# Properties predicted by machine learning for known or invented materials (not first-principles results)

According to ML-r2SCAN meta-GGA, BCsLi2O8P2 [P-1, No. 2] has an ε_inf of 2.44.
At the ML-r2SCAN meta-GGA level, CdO8P2Ti [C2/m, No. 12] shows an ε_inf of 3.58.
According to ML-r2SCAN meta-GGA, AgAuGa2S4 [I-4, No. 82] has an electronic contribution to the dielectric constant from r2SCAN of 7.42.
According to ML-HSE06 hybrid DFT, F10Mg2Rb2Ti [C2, No. 5] has an ε_inf of 2.01.
According to ML-r2SCAN meta-GGA, Ba3F6OY [P42/nmc, No. 137] has an ε_inf of 3.55.
According to ML-r2SCAN meta-GGA, Ba2HgO9Pt3 [Pmma, No. 51] has an ε_inf of 6.28.
At the ML-r2SCAN+U and HSE06 level, HgMoO6Zr [Pnnm, No. 58] shows an ε_inf of 4.96.
At the ML-r2SCAN and r2SCAN+rVV10 level, MgCdZnAs2 [P42/nmc] shows an ε_inf of 13.3.
At the ML-HSE06 hybrid DFT level, Sm2Si2GeMoO12 [Cm] shows an ε_inf of 3.39.
At the ML-r2SCANh level, HfO4Pt [P21212, No. 18] shows an ε_inf of 6.12.
According to ML-HSE06 hybrid DFT, ordered MgSn0.5Si0.5N2 [I-4, No. 82] has an ε_inf of 4.61.
According to ML-r2SCAN meta-GGA, Nb2O41Sb24 [P222, No. 16] has an ε_inf of 5.40.
At the ML-r2SCANh level, CuO3Sn [Pm-3m, No. 221] shows an ε_inf of 4.78.
At the ML-r2SCAN meta-GGA level, P2H25C25S5N3O15 [P-1] shows an electronic contribution to the dielectric constant from r2SCAN of 3.01.
At the ML-r2SCAN meta-GGA level, CaLiSbSe4 [Pnma, No. 62] shows an ε_inf of 6.06.
At the ML-HSE06 hybrid DFT level, As3Cr2PRb2S14 [P-43m, No. 215] shows an ε_inf of 4.37.
According to ML-HSE06 hybrid DFT, Cl13Fe2K3Na3Tl [P21/c, No. 14] has an ε_inf of 2.75.
At the ML-r2SCAN meta-GGA level, O3Sr [Aea2, No. 41] shows an electronic contribution to the dielectric constant from r2SCAN of 2.81.
At the ML-r2SCAN and r2SCAN+rVV10 level, CdOTe4Zn4 [Imm2, No. 44] shows an ε_inf of 7.72.
At the ML-r2SCAN meta-GGA level, ordered GeSe1.5S0.5 [Pca21, No. 29] shows an electronic contribution to the dielectric constant from r2SCAN of 5.79.
According to ML-r2SCANh, B2In6MoO17Zr [P21/c, No. 14] has an ε_inf of 4.42.
According to ML-HSE06 hybrid DFT, ordered Sc0.1Al0.7Ga0.2N [Pmn21, No. 31] has an ε_inf of 4.52.
At the ML-r2SCAN meta-GGA level, BiInS3 [I41/amd, No. 141] shows an electronic contribution to the dielectric constant from r2SCAN of 9.1.
According to ML-HSEsol, Ge2Sb4Sr3 [Pc, No. 7] has an ε_inf of 11.5.